Predictions of a model fitted to DFT.

Y5CoSb2 (Pnma)
functional: ML-r²SCAN+rVV10
D(E$_F$): 0.424 per eV per atom

BIr$_2$PtPb$_2$F$_9$ (R$\bar{3}$m)
functional: ML-BEEF-vdW
net magnetization: 0.000 μB per atom

BaZn$_3$F$_8$ (Cm)
functional: ML-DFT-r2SCAN
maximum d$_{33}$ over all directions: 13.1 pC/N

Sr2AgCu4Ga3 (P-4m2)
functional: ML-DFT-r2SCAN
solar absorptance α$_s$ (opaque): 27.1 %